Compound & Symmetry & Functional & Shear modulus [GPa] \\
\hline
tetragonal Mg₂Pt₅Si & I4mm & ML-DFT-r2SCAN & 69 \\